Machine-learning estimates, not calculations

1. monoclinic HfO2 (P21/c), Ta on Hf's site next to W on Hf's site: ML-HSE06 (remark: shallow levels aren't counted) (+3/+2) charge transition level above the VBM 2.63 eV
2. elemental silicon, substitutional O impurity paired with the vanadium interstitial: ML-predicted HSE06 (remark: shallow levels aren't counted) (+1/0) charge transition level above the VBM 0.81 eV